Surrogate-model predictions

At the estimated hybrid DFT (HSE06) level, Mg on Ga's site next to Na on Ga's site in wurtzite GaN in P63mc shows a binding energy (positive if they attract) (Mg_Ga(0) + Na_Ga(+1) → Mg_Ga–Na_Ga(+1)) of 0.82 eV. According to estimated hybrid DFT (HSE06), migration of the W interstitial in SrTiO3 (strontium titanium trioxide) in I4/mcm (tetragonal, net charge +4) has a migration barrier of 2.79 eV. At the ML-estimated hybrid DFT (HSE06) level, the complex formed by Se substituting for N and Sb substituting for Si in β-trisilicon tetranitride in P63/m (remark: shallow levels aren't counted) shows a transition level above valence band (+2/0) of 2.44 eV. According to ML-hybrid DFT (HSE06), Se on W's site next to interstitial Cu in 2H-WSe2 in P63/mmc has a binding energy (positive if they attract) (Se_W(-1) + Cu_i(0) → Se_W–Cu_i(-1)) of 0.98 eV. According to ML-DFT (r2SCAN), the Se–vacancy pair moving on the O sublattice in HfO2 (hafnium(IV) oxide) in Pca21 (polar orthorhombic, net charge 0) has a migration barrier of 2.96 eV. At the ML-predicted hybrid DFT (HSE06) level, the complex formed by Ta substituting for Ga and Cl substituting for O in beta-gallium sesquioxide in C2/m shows a binding energy (positive if they attract) (Cl_O(+1) + Ta_Ga(0) → Cl_O–Ta_Ga(+1)) of -0.04 eV. At the ML-estimated DFT (r2SCAN) level, Co migration by the interstitial mechanism in BN in F-43m (zinc-blende, charge 0) shows a migration barrier of 0.72 eV. According to surrogate hybrid DFT (HSE06), the complex formed by Ti substituting for Si and Au substituting for C in 4H-carborundum has a binding energy (positive if they attract) (Au_C(-1) + Ti_Si(0) → Au_C–Ti_Si(-1)) of 1.21 eV. At the ML-predicted hybrid DFT (HSE06) level, the complex formed by C substituting for O and As substituting for Zn in wurtzite zinc monoxide (remark: shallow levels aren't counted) shows a transition level above valence band (+3/+2) of 0.3 eV. At the ML-estimated hybrid DFT (HSE06) level, the complex formed by the Ni interstitial and Sc substituting for La in rhombohedral lanthanum aluminium oxide in R-3c (remark: shallow levels aren't counted) shows a transition level below conduction band (+4/+3) of 4.56 eV. At the surrogate hybrid DFT (HSE06) level, the complex formed by a missing Zn atom and B substituting for Zn in sphalerite (zinc monosulfide) (remark: shallow levels aren't counted) shows a transition level above valence band (+1/-1) of 0.62 eV. At the surrogate hybrid DFT (HSE06) level, the complex formed by Zr substituting for Hf and Mn substituting for Hf in zircon-type hafnium(IV) silicate shows a binding energy (positive if they attract) (Mn_Hf(-1) + Zr_Hf(0) → Mn_Hf–Zr_Hf(-1)) of 0.09 eV. At the ML-estimated hybrid DFT (HSE06) level, the complex formed by Si substituting for Ga and La substituting for Ga in ZB gallium monoarsenide shows a binding energy (positive if they attract) (Fermi level at the conduction band's bottom) of 0.13 eV. According to ML-hybrid DFT (HSE06), the complex formed by the Cu interstitial and W substituting for Hf in HfZrO4 (hafnium zirconate) in Pc (atomically ordered alloy) has a binding energy (positive if they attract) (W_Hf(0) + Cu_i(-1) → W_Hf–Cu_i(-1)) of 0.96 eV. According to ML-hybrid DFT (HSE06), W on Ge's site next to a vacancy of O in rutile GeO2 in P42/mnm (remark: shallow levels aren't counted) has a transition level above valence band (+4/+2) of 1.36 eV. At the estimated DFT (r2SCAN) level, the Sc–vacancy pair moving on the Zr sublattice in ZrN (zirconium(III) nitride) in Fm-3m (rock-salt) shows a migration barrier of 4.03 eV. At the ML-predicted DFT (r2SCAN) level, the N–vacancy pair moving on the P sublattice in GaP (gallium monophosphide) in F-43m (zinc-blende, singly positive) shows a migration barrier of 2.68 eV. At the estimated hybrid DFT (HSE06) level, the complex formed by the C self-interstitial and a substitutional O impurity in diamond (carbon) (remark: shallow levels aren't counted) shows a transition level above valence band (+1/0) of 1.33 eV. According to surrogate hybrid DFT (HSE06), the complex formed by the O interstitial and Y substituting for Al in wurtzite aluminium nitride in P63mc (remark: shallow levels aren't counted) has a transition level above valence band (+1/0) of 0.47 eV. According to estimated hybrid DFT (HSE06), the complex formed by the vanadium interstitial and the Na interstitial in rock-salt magnesium monoxide has a binding energy (positive if they attract) (between neutral defects) of 0.48 eV. At the ML-estimated hybrid DFT (HSE06) level, the complex formed by Li substituting for Al and I substituting for O in sapphire (aluminum(III) oxide) (remark: shallow levels aren't counted) shows a transition level above valence band (+4/+3) of 0.67 eV. According to surrogate hybrid DFT (HSE06), Ca on Si's site next to interstitial O in α-quartz SiO2 in P3221 has a binding energy (positive if they attract) (Ca_Si(+1) + O_i(0) → Ca_Si–O_i(+1)) of 2.71 eV. At the ML-DFT (r2SCAN) level, migration of the Cr interstitial in ZrO2 (zirconium(IV) oxide) in P42/nmc (tetragonal, triply positive) shows a migration barrier of 2.47 eV. According to ML-estimated hybrid DFT (HSE06), the complex formed by Nb substituting for Ga and N substituting for As in CuAu-I ordered InGaAs2 in P-4m2 (atomically ordered alloy) (remark: shallow levels aren't counted) has a transition level above valence band (+2/0) of 0.13 eV.